# Predictions of a model fitted to DFT for materials that may not exist (not calculations)

Calculations on Ba2Ni7B5Pt5 (space group P4mm) with ML-r²SCAN yield a cohesive energy (E_coh) of 5.45 eV atom⁻¹.